Provenance: each value below was estimated by a machine-learned model emulating the named method, and none was calculated or measured. Some random noise has been added.

With the surrogate HSE06 hybrid DFT functional, the pairing energy (neutral defects, isolated defects minus complex) for a substitutional N impurity adjacent to a substitutional In impurity in Ge works out to about 1.6 eV.
Result for an interstitial H atom at the plane of contact between Mo (bcc) and Si (111) (remark: an idealized interface), surrogate r2SCAN meta-GGA level, interface segregation energy: about -1.98 eV.
Method: surrogate HSE06 hybrid DFT; property: full dissociation energy (cost of separating the cluster into a vacancy and individual dopants, all neutral); structure: a single GaAl2V defect in diamond cubic Si (Fd-3m); value: 3.9 eV.
The short answer is that the surrogate HSE06 hybrid DFT total vacancy-dopant binding energy for a cluster of one N and two Se substituted next to a vacancy in germanium (remark: all defects neutral) is 6.5 eV.
Next is an overlayer of Sn (100) on Li2O (111) with O at 10.2 atoms per nm² at the buried interface (remark: this method failed a lab check: a work of adhesion's change between two substrates), where surrogate r2SCAN+rVV10 puts the separation energy per unit area (after relaxation, impurity kept on the side that minimizes the energy) at 0.7 J/m^2.
The surrogate HSE06 hybrid DFT prediction for the trap binding energy (last interstitial only, all species neutral, positive if trapped) of an extra vanadium atom between lattice sites held at a cluster of three As substituted next to a vacancy in diamond-cubic Ge (Fd-3m) is 2.8 eV.
When Nb (110) deposited over S at 2.8 atoms per nm² on MgO (001) (remark: this method failed a lab check: a work of adhesion's change between two substrates) is treated with surrogate r2SCAN+rVV10, the interfacial work of separation (both surfaces relaxed, impurity retained by the one that binds it more strongly) is about 0.5 J/m^2.
For Nb (110) bonded to YF3 (010) with 8.4 atoms/nm² of H in between (remark: this method failed a lab check: a work of adhesion's change between two substrates), the surrogate r2SCAN+rVV10 relaxed adhesion energy (work per area to split the interface, minimized over which surface keeps the impurity) is 0.57 J/m^2.
[surrogate HSE06 hybrid DFT] The binding energy (positive if they attract) (between neutral defects) for a pair made of a Sb-on-O substitution and a Sr-on-Zn substitution in InGaZnO4 (#10, compositionally ordered alloy) is about -0.42 eV.
